| crystal | symmetry | functional | Young's modulus [GPa] |
|---|---|---|---|
| triclinic InTe2AsO | P-1, No. 2 | ML-r2SCAN+rVV10 | 30.1 |
| tetragonal TaIn4 | I4/m, No. 87 | ML-r²SCAN | 86 |
| triclinic niobium oxytrifluoride (NbOF3) | P-1, No. 2 | ML-r2SCAN+rVV10 | 47.5 |
| monoclinic Sr2Al3V | C2/m, No. 12 | ML-r²SCAN | 74 |
| Sr2NiZnSi4O12 | C2 | ML-r2SCAN+U | 138 |
| Rb3Fe3Cu2Ni9 | P21/m | ML-r²SCAN | 57 |
| MgAgPdAl | F-43m | ML-r²SCAN | 119 |
| tetragonal Y3Hf4ThSi4 | P-4m2, No. 115 | ML-r²SCAN | 139 |
| KN2SO2F5 | P21/m | ML-r2SCAN+rVV10 | 17.4 |
| cubic PBe5 | F-43m, No. 216 | ML-r²SCAN | 202 |
| tetragonal Nb6Ni17Ge4Si3 | I4mm, No. 107 | ML-GGA-PBEsol | 265 |
| Ti2O2Te | C2 | ML-r2SCAN+U | 116 |